Estimated by a model fitted to DFT

Cu(111) on BaO-ended BaTiO3(001) (cubic perovskite structure) by ML-r2SCAN+rVV10 (remark: this method failed a lab check: a work of adhesion's change between two substrates) -> work of separation 0.71 J/m²
cubic Co2MnSi(110) grown on tetragonal LaCuOS(102) by ML-r2SCAN+rVV10 (remark: this method failed a lab check: work of separation) -> work of separation 1.54 J/m²
orthorhombic TiSi(001) grown on cubic Ta(110) by ML-r2SCAN+rVV10 -> work of separation 3.83 J/m²
P4/mmm MnAl(201) on R-3 MgTiO3(01-12) by ML-r2SCAN+rVV10 (remark: this method failed a lab check: work of separation) -> work of separation 1.37 J/m²
cubic Ta(110) grown on hexagonal Ta2GaC(0001) by ML-r2SCAN+rVV10 -> work of separation 5.75 J/m²
I4/mmm Cs2HgO2(001) on I4/mmm Ba2SnO4(001) by ML-r2SCAN+rVV10 -> work of separation 0.53 J/m²
cubic ScB12(110) grown on hexagonal ScB2(11-20) by ML-r2SCAN+rVV10 -> work of separation 4.5 J/m²
P63/mmc Os(0001) on Pnma Ni2Si(001) by ML-r2SCAN+rVV10 -> work of separation 4.91 J/m²
orthorhombic V2C(010) grown on orthorhombic GdAlO3(110) by ML-r2SCAN+rVV10 (remark: this method failed a lab check: work of separation) -> work of separation 2.82 J/m²
cubic NiAl(110) grown on orthorhombic LaAsTe(101) by ML-r2SCAN+rVV10 (remark: this method failed a lab check: work of separation) -> work of separation 0.87 J/m²
cubic Nb3Pt(100) grown on cubic ZrN(100) by ML-r2SCAN+rVV10 -> work of separation 3.07 J/m²
orthorhombic PtSi(011) grown on cubic NdHg(110) by ML-r2SCAN+rVV10 -> work of separation 2.39 J/m²